Within ML-r²SCAN+rVV10, Sb2S3 in bilayer form (remark: this method failed a lab check) is found to have an ideal work of separation of 0.291 J m-2.